Surrogate-model predictions

ML-estimated r²SCAN+rVV10 predicts that Bi2Te2Se(0001) (R-3m) covered by RuAl(111) (Pm-3m) (remark: this method failed a lab check: work of separation) has a work of separation of 2.5 J/m². ML-estimated r²SCAN+rVV10 gives P-3m1 Ge2Sb2Te5(0001) on Fm-3m BaTe(100) a work of separation of 0.3 J/m². ML-estimated r²SCAN+rVV10 gives PrCuS2(001) (P2_1/c) covered by V2O5(001) (P2_1/m) a work of separation of 1 J/m². ML-estimated r²SCAN+rVV10 predicts that SrF2(111) (Fm-3m) covered by RbTbSe2(0001) (R-3m) has a work of separation of 0.2 J/m². ML-estimated r²SCAN+rVV10 predicts that I-42d AgAlTe2(110) on Fm-3m PbF2(111) has a work of separation of 0.8 J/m². ML-estimated r²SCAN+rVV10 gives SrMg2Sb2(0001) (P-3m1) covered by LaPb3(111) (Pm-3m) (remark: this method failed a lab check: work of separation) a work of separation of 0.8 J/m². ML-estimated r²SCAN+rVV10 predicts that Sr3Sn2O7(100) (Cmcm) covered by InGaAs2(112) (P-4m2) [zincblende (110)] has a work of separation of 0.5 J/m². ML-estimated r²SCAN+rVV10 gives PtAs2(110) (Pa-3) covered by NdMg2(110) (Fd-3m) (remark: this method failed a lab check: work of separation) a work of separation of 2.8 J/m². ML-estimated r²SCAN+rVV10 predicts that SrZnF4(101) (I4_1/a) covered by GaN(10-10) (P6_3mc) has a work of separation of 1.4 J/m². ML-estimated r²SCAN+rVV10 gives YF3(010) (Pnma) covered by SnTe(100) (Fm-3m) a work of separation of 0.2 J/m². ML-estimated r²SCAN+rVV10 gives Fm-3m Co(111) on Pnma Ni2Ge(101) a work of separation of 3.7 J/m². ML-estimated r²SCAN+rVV10 predicts that Os(0001) on Ti-ended Ti3SiC2(0001) (312 MAX structure) (remark: this method has passed no lab check, and failed one on pairs that react) has a work of separation of 5.7 J/m².